Estimated by a model fitted to DFT

With estimated HSE, we obtain for Al on Hf's site next to interstitial vanadium (V, which isn't a vacancy) in monoclinic HfO2 (P21/c) a pairing energy for (Al_Hf-vanadium_i) (q = -2) from Al_Hf (q = -1) + vanadium_i (q = -1) (energy released on pairing) of 0.34 eV.
Calculations on the nearest-neighbour configuration of the Sn-on-Si substitution and a single Co interstitial in 4H-SiC with ML-estimated HSE06 yield a binding energy (positive if they attract) (Sn_Si(0) + Co_i(+2) → Sn_Si–Co_i(+2)) of -0.02 eV.
Calculations on one Hf atom in place of a host Al atom as a nearest neighbour of the Ca-on-Al substitution in alpha-Al2O3 (R-3c) with ML-estimated HSE06 (remark: shallow levels aren't counted) yield a charge transition level (+1/0) below the conduction band minimum of 7.44 eV.